Formula, Space group, Theory, Formation energy [eV atom⁻¹]
Hf5Cr28P17, I-4m2, ML-DFT-r2SCAN, -0.57
Sr3Au2Sn intermetallic, "P4/mmm, No. 123", ML-DFT-r2SCAN, -0.75